Surrogate-model predictions

ML-HSE06 predicts that Mg on Al's site next to interstitial Ni in α-Al2O3 (remark: shallow levels aren't counted) has a E(+1/0) − E_VBM of 3.32 eV.
ML-predicted HSE06 predicts that an interstitial K atom with the Ti_Hf substitutional defect as its nearest neighbour in monoclinic HfO2 [P21/c] (remark: shallow levels aren't counted) has a ε(0/-1) referenced to the valence band edge of 4.93 eV.